Approximate values from a learned model for materials that may not exist

Task: estimate the ML-r2SCAN+rVV10 with HSE06 band edges result for P63/mmc Ho(10-10) on C2/m As2Te3(001) (remark: this method failed a lab check; 4f levels left out).
Answer: Schottky barrier to the conduction band 0.10 eV